According to ML-r2SCAN meta-GGA, Al9Ti11Si12 (space group P-62m) has a formation energy of -0.5 eV per atom.

According to ML-r2SCAN+rVV10, a stack of two ScSnP2Te6 monolayers (remark: this method failed a lab check) has a work of separation of 0.29 J/m².

At the ML-r2SCAN meta-GGA level, P13Ca2 (space group P-1) shows a formation energy of -0.4 eV per atom.

According to ML-r2SCAN+rVV10 with HSE06 band edges, P21/c LaTaO4(100) on Pm-3m CsCl(110) has a valence offset (film less substrate) of 0.3 eV.

According to ML-DD-RSH-CAM, K on Ba's site in BaO (space group Fm-3m) (remark: further charges may be stable) has a transition level above valence band (0/-1) of 1.2 eV.

According to ML-r2SCAN+rVV10, GaAl4Sb5 (space group R3m) (temperature: 300) has a mean lattice thermal conductivity with one isotope of each element at 300 K by the Boltzmann equation in r2SCAN of 41 W/(m K).

At the ML-r2SCAN with HSE06 band edges level, ErAu2 on GaP(001) (remark: this method failed a lab check; 4f levels left out) shows an electron barrier of 0.9 eV.

At the ML-r2SCAN+rVV10 with HSE06 band edges level, orthorhombic La2TiO5(001) on an orthorhombic AlGaN2(100) [wurtzite (11-20)] substrate, fit 3 shows a valence offset (film less substrate) of -1.3 eV.

At the ML-HSE06 hybrid DFT level, C10H10ClFN2OS (space group P-1) shows a predicted band gap of 4.0 eV.

At the ML-RPBE level, Mg3AlSi (110) (space group C2/m) shows an adsorption energy of CH3 by RPBE of 0.5 eV.

According to ML-r2SCAN+rVV10 with HSE06 band edges, cubic TiCoSb(110) on a half-Heusler YPtSb(110) substrate has a valence offset (film less substrate) of -0.9 eV.

According to ML-r2SCAN+rVV10, TaN(110)/1L InSe has a unrelaxed work of separation of 4.0 J/m².

At the ML-r2SCAN with HSE06's shift level, hafnium titanium silicon oxide glass (Hf0.84Ti0.08Si0.08O2) (remark: a learned potential made the glass; this method failed a lab check) shows a predicted Tauc gap of 4.5 eV.

According to ML-r2SCAN meta-GGA, KCaAsO4 (space group I-4) has a hole mass of 13 m_e.

At the ML-r2SCAN and HSE06 level, MgInO(AsO4) (space group Pnma) shows a static dielectric constant of 8.

At the ML-HSE06 hybrid DFT level, Si-Mg-O-N glass (cation ratio Si:Mg = 75:25, N/(N+O) = 0.38) (remark: a learned potential made the glass) shows a predicted gap with tail states of 4.3 eV.

According to ML-HSE06+SOC, Ga0.0625Al0.9375Sb/CdSe0.9375S0.0625 on a (001) InP substrate (remark: this method failed a lab check) has a hole barrier from the first layer into the second of 1.3 eV.

According to ML-r2SCAN+rVV10, Ir(111)/1L phosphorene has a unrelaxed work of separation of 3.4 J/m².

At the ML-r2SCAN meta-GGA level, Ir3Y on amorphous Al2O3 (remark: a learned potential made the glass) shows a unrelaxed work of separation of 2.3 J/m².

According to ML-r2SCAN+rVV10 with HSE06 band edges, lanthanum on the mercury site (La_{Hg}) in HgCdS2 (space group Pna21) (at the chemical potential limit most favorable to the defect) (remark: further charges may be stable) has a formation energy with Fermi level in mid gap of 0.7 eV.

According to ML-r2SCAN meta-GGA, NbCoGa (space group P-62m) has a bulk modulus of 189 GPa.

At the ML-r2SCAN+rVV10 level, Ca3Y9Bi16 (space group P42/mcm) shows a bulk modulus of 54 GPa.

At the ML-r2SCAN meta-GGA level, diamond(110) contacted by TiZn3 shows an interface energy of 3.3 J/m².

At the ML model of the study of a defect (r2SCAN+rVV10, against HSE06's band edges) level, interstitial Mg in Mg3Cd3Hg2Te3Se5 (space group P-4) (remark: further charges may be stable) shows a defect's formation energy in mid-gap, under the growth that favours it of 1.1 eV.